# Values estimated by a neural network for possibly hypothetical materials

crystal, symmetry, case, method, remark, result
Pd10Al12Nb8Sr15(11-20) slab, "P3m1, no. 156", -, ML-r2SCAN, -, work function 2.86 eV
Sn2Ni2Y(001) slab, "I4/mmm, no. 139", -, ML-r2SCAN, -, work function 3.22 eV
Mn2Si, P63/mmc, (10-11) surface, ML-r2SCAN, -, work function 4.03 eV
Cs4KAsWO4F8(110) slab, "Pmm2, no. 25", -, ML-r2SCAN, -, ionization potential 5.47 eV
1T-CrS2, -, "one chromium and one sulfur atom with their lattice sites swapped, charge: 0", ML-r2SCAN+rVV10, -, energy to exchange two nearby atoms 3.29 eV
FeMo3(321) slab, "Pm-3n, no. 223", -, ML-r2SCAN, -, work function 4.15 eV
In0.875Ga0.125As/In0.5625Ga0.4375As0.625Sb0.375 on GaSb(001), -, -, ML-HSE06+SOC, this method failed a lab check, hole barrier from the first layer into the second -0.27 eV
orthorhombic Hf3AlN (021) contact to rhombohedral ScAlCO (10-11), -, -, ML-r2SCAN+rVV10 with HSE06 band edges, this method failed a lab check, electron barrier 0.39 eV